Estimated by a model fitted to DFT

At the ML-r²SCAN+rVV10 level, Pd4Se(110) [P-421c] on an AgInSe2(101) [I-42d] substrate (remark: this method failed a lab check: work of separation) shows a work of separation of 1.92 J/m². According to ML-r²SCAN+rVV10, a film of Al(001) on Al-terminated V2AlC(0001) (remark: this method has passed no lab check, and failed one on pairs that react) has a work of separation of 2.34 J/m². According to ML-r²SCAN+rVV10, Im-3m Li(100) on Pm-3m LuMg(111) has a work of separation of 1.47 J/m². According to ML-r²SCAN+rVV10, Ru(10-10) [P63/mmc] on a SrPd5(10-10) [P6/mmm] substrate has a work of separation of 4.21 J/m². According to ML-r²SCAN+rVV10, P-3m1 PtSe2(0001) on P-6m2 MoP(0001) has a work of separation of 2.63 J/m². According to ML-r²SCAN+rVV10, P63/mmc Zn(0001) on P42/mnm FeGa3(111) (remark: this method failed a lab check: work of separation) has a work of separation of 1.65 J/m². According to ML-r²SCAN+rVV10, Si(111) [Fd-3m] on a CaCd2As2(0001) [P-3m1] substrate has a work of separation of 1.63 J/m². At the ML-r²SCAN+rVV10 level, a film of Pt(111) on Ti-terminated Ti3SiC2(0001) (remark: this method has passed no lab check, and failed one on pairs that react) shows a work of separation of 6.2 J/m². At the ML-r²SCAN+rVV10 level, Nb5Se4(110) [I4/m] on a Cs2PtCl6(100) [Fm-3m] substrate (remark: this method failed a lab check: work of separation) shows a work of separation of 0.35 J/m². At the ML-r²SCAN+rVV10 level, PtGe2(101) [Pnnm] on a TmTl(111) [Pm-3m] substrate shows a work of separation of 2.47 J/m². At the ML-r²SCAN+rVV10 level, WTe2(001) [Pmn21] on a Cu3Al(001) [Pmmn] substrate shows a work of separation of 0.76 J/m². At the ML-r²SCAN+rVV10 level, Fm-3m Rh(100) on I41md NbP(001) shows a work of separation of 5.29 J/m². According to ML-r²SCAN+rVV10, a film of Pb(111) on Nb2O5(110) (remark: this method failed a lab check: a work of adhesion's change between two substrates) has a work of separation of 0.52 J/m². According to ML-r²SCAN+rVV10, KTaO3(110) [Pm-3m] on a Ca3AsN(100) [Pnma] substrate has a work of separation of 1.14 J/m². According to ML-r²SCAN+rVV10, W(110) [Im-3m] on a Pd3B(110) [Pnma] substrate has a work of separation of 4.31 J/m². At the ML-r²SCAN+rVV10 level, BaCeO3(001) [Pnma] on a SrBi2O4(100) [C2/m] substrate shows a work of separation of 0.53 J/m². According to ML-r²SCAN+rVV10, P6/mmm LaCu2(10-11) on P63mc ZnO(11-20) (remark: this method failed a lab check: work of separation) has a work of separation of 2.03 J/m². At the ML-r²SCAN+rVV10 level, SrPd5(10-10) [P6/mmm] on a BeO2H2(011) [P212121] substrate (remark: this method failed a lab check: work of separation) shows a work of separation of 0.65 J/m². At the ML-r²SCAN+rVV10 level, ZrSe3(001) [P21/m] on a Cu2ZnSnS4(001) [I-4] substrate shows a work of separation of 0.4 J/m². According to ML-r²SCAN+rVV10, I41/amd WB(001) on P-62m Yb3Si5(10-11) has a work of separation of 2.47 J/m². According to ML-r²SCAN+rVV10, BiTi8O7(010) [Cmmm] on a V3B4(001) [Immm] substrate has a work of separation of 3.7 J/m². At the ML-r²SCAN+rVV10 level, Nb5N6(10-12) [P63/mcm] on a FePt(101) [P4/mmm] substrate shows a work of separation of 2.07 J/m². At the ML-r²SCAN+rVV10 level, Fm-3m Al(111) on Fm-3m ThN(111) shows a work of separation of 2.86 J/m². At the ML-r²SCAN+rVV10 level, CdAs2(110) [I4122] on a MnF2(110) [P42/mnm] substrate shows a work of separation of 0.5 J/m².